Properties predicted by machine learning for real and hypothetical materials (not calculations):

[ML-HSE06+SOC] In0.5Ga0.5Sb/InAs0.6875P0.3125 on InP(001) (remark: this method failed a lab check): conduction-band offset (second layer minus the first layer) = -0.62 eV
[ML-HSE06+SOC] Hg0.1875Mg0.8125S0.75Te0.25/GaAs0.875Sb0.125 on InP(001) (remark: this method failed a lab check): conduction-band offset (second layer minus the first layer) = -0.31 eV
[ML-r2SCAN] CaTiFe (space group P4/nmm): G = 23.2 GPa
[ML-r²SCAN+U] Ca2Cu(BO3)2 (space group C2/m): G = 38.1 GPa
[ML-r²SCAN+U] RbHfF4 (space group C2/c) (remark: without LO-TO splitting): highest-frequency Γ mode without LO–TO splitting = 545 cm^-1
[ML-r²SCAN+rVV10] Be5Te4S (space group I-4m2): formation enthalpy = -0.57 eV atom⁻¹
[ML-r2SCAN] amorphous Al2O3-doped La2O3 (18 mol% Al2O3) (remark: a learned potential made the glass): zero-frequency dielectric constant = 23.9
[ML-HSE06] YLaO3 (space group P63/mmc): ε_∞ = 3.73
[ML-r²SCAN+rVV10] diyttrium tritelluride (space group Pnma): effective mass of holes = 0.49 m₀
[ML-RPBE] Hf2Ag2N (space group R-3m), (0001)-oriented surface: E_ads(N) from RPBE = 2.25 eV
[ML-HSE06] CsU2O4F5 (space group Cmcm): estimated band gap E_g = 4.71 eV
[ML-r2SCAN] BeYSiN3 (space group Cc), (010)-oriented surface: VBM depth below vacuum = 4.47 eV
[ML-HSE06] Cs2BaNp2O7 (space group I4/mmm): estimated band gap E_g = 2.73 eV
[ML-r2SCAN] Ta3V3Sb2Te8Se8 (space group P6_3mc): intraband plasma frequency = 0.70 eV
[ML-r2SCAN] Ag3FePd3O8 (space group C2/m), neutral vacancy on the O sublattice, O-rich: E_f = 1.75 eV
[ML-r²SCAN+rVV10] amorphous Fe87B13 oxynitride with 22% N (remark: a learned potential made the glass): ΔE_f = -1.59 eV atom⁻¹